Approximate values: calculated results with some random noise added.

The table lists the approximate HSE06 + SOC segregation energy from the bulk for Se for Si in plane 5 (site 8, with 4 Si as neighbours) at a contact of amorphous Ti0.50Si0.50 on Si, wide sample 1 as about -0.16 eV.
As for substitutional P on Si site 2 of plane 2, with 4 Si nearest neighbors, in sample 2 of an amorphous Ni<sub>0.50</sub>Si<sub>0.50</sub> contact to Si, the segregation energy from the bulk with approximate HSE06 (VASP, unrelaxed, k points: 2) comes out at about -0.40 eV.
Property: segregation energy from the bulk; system: the Al-doped a-Ti<sub>0.33</sub>(Si,Ge)0.67/Si<sub>0.5</sub>Ge<sub>0.5</sub> contact (sample 4, dopant on Ge site 3 in plane 5, with 1 Ge and 3 Si neighbors); approximate HSE06 + SOC value: about -0.5 eV.
The approximate r2SCAN (Ansatz, unrelaxed, k points: 4) number for the segregation energy from the bulk of the B-doped a-Ti<sub>0.50</sub>(Si,Ge)0.50/Si<sub>0.5</sub>Ge<sub>0.5</sub> contact (sample 1, dopant on Ge site 3 in plane 3, with 2 Ge and 2 Si neighbors) is about -0.36 eV.
What does approximate r2SCAN (Ansatz, on VASP's structure) give for the segregation energy from the bulk of Ga for Si in plane 1 (site 3, with 2 Ti and 3 Si as neighbours) at a contact of amorphous Ti0.50Si0.50 on Si, sample 15? -1.22 eV.
For the segregation energy from the bulk for substitutional S on Ge site 8 (1 Ti, 1 Ge and 2 Si neighbors) in plane 2 of the amorphous Ti<sub>0.50</sub>(Si,Ge)0.50/Si<sub>0.5</sub>Ge<sub>0.5</sub> contact (wide sample 1), the approximate r2SCAN (VASP, relaxed) value is about -1.7 eV.
For a-Ti<sub>0.50</sub>(Si,Ge)0.50/Si<sub>0.5</sub>Ge<sub>0.5</sub> contact sample 3 with interstitial S in the film (site 1, neighbors: 1 Ti, 3 Ge, 2 Si), approximate r2SCAN (Ansatz, on VASP's structure) gives the segregation energy from the bulk as about -2.07 eV.
In this work, the segregation energy from the bulk for sample 1 of silicon contacted by amorphous Mo<sub>0.33</sub>Si<sub>0.67</sub> with the Si atom at site 2 of plane 1 (adjacent to 2 Mo and 3 Si) replaced by As at the approximate r2SCAN (VASP, unrelaxed, k points: 4) level is -0.46 eV.
Approximate HSE06 + SOC predicts the segregation energy from the bulk for substitutional Ga on Si site 1 of plane 3, with 4 Si nearest neighbors, in sample 14 of an amorphous Ti<sub>0.50</sub>Si<sub>0.50</sub> contact to Si (remark: the film changed) to be about -1.4 eV.
In the approximate r2SCAN (VASP, relaxed, spin orbit: False) description of In in a film-side void at the interface of amorphous Ti<sub>0.33</sub>(Si,Ge)0.67 on Si<sub>0.5</sub>Ge<sub>0.5</sub> (sample 1, site 1, coordinated by 4 Ge and 3 Si), the segregation energy from the bulk is -0.52 eV.
Based on approximate HSE06 (Ansatz, unrelaxed), the segregation energy from the bulk for the Sb-doped a-Ti<sub>0.50</sub>(Si,Ge)0.50/Si<sub>0.5</sub>Ge<sub>0.5</sub> contact (sample 4, dopant on Ge site 3 in plane 4, with 1 Ge and 3 Si neighbors) is estimated at about -0.7 eV.
According to approximate r2SCAN (VASP, relaxed), the segregation energy from the bulk for Sn for Si in the film (site 7, with 7 Ti and 1 Si as neighbours) at a contact of amorphous Ti0.50Si0.50 on Si, sample 15 equals -0.28 eV.
Next is Se substituting for Si in the amorphous Ti<sub>0.50</sub>(Si,Ge)0.50 contact film on Si<sub>0.5</sub>Ge<sub>0.5</sub> (site 19 with 7 Ti, 1 Ge and 1 Si neighbors, wide sample 2), where approximate r2SCAN (VASP, relaxed, force limit: 0.01) puts the segregation energy from the bulk at -2.2 eV.
